formula, symmetry, theory, below-bandgap Fresnel reflectance
Sr2Li4SnGeS8, P-1, ML-r²SCAN, 0.13
Ti3O4, Fd-3m, ML-HSE06, 0.26
HfGe7O16, Fmmm, ML-HSE06, 0.11
Te4H4CuCl4O6, Pmna, ML-r2SCAN+rVV10 and HSE06, 0.10